Machine-learned estimates follow: all values approximate what the named method would give, and none is a calculation or measurement. Some random noise has been added.

The surrogate r2SCAN+rVV10 functional places the work of separation for Cu(001) deposited over 0.31 ML of Cl on ZrO2-ended cubic perovskite-type BaZrO3(001) (remark: this method failed a lab check: a work of adhesion's change between two substrates) at 0.4 J/m².
Surrogate HSE06 predicts the neutral-state binding energy for interstitial H paired with a single Li interstitial at nearest-neighbour distance in litharge-type SnO to be 0.9 eV.
Property: pairwise binding energy; system: Cl substituting for Se and Sn at a site normally held by Zn on neighbouring sites in zinc-blende ZnSe (remark: all defects neutral); surrogate HSE06 value: 1.4 eV.
For the nearest-neighbour pair of Pt occupying one Si site and one F atom in an interstitial position in hafnon, HfSiO4, we find the surrogate HSE06 pairing energy (isolated neutral defects minus neutral pair, positive if bound) to be about 2.4 eV.
Based on surrogate HSE06, the binding energy (drop in energy from two distant neutral defects to one neutral pair) for the Ti-on-Zr substitution immediately neighbouring the S_i defect in monoclinic ZrO2 is estimated at 0.9 eV.
If surrogate r2SCAN is used for an extra Mn atom between lattice sites at the interface between Tl (hcp) and Ge(001) (remark: an idealized interface), the resulting best-site segregation energy (interface minus semiconductor interior) is -1.36 eV.
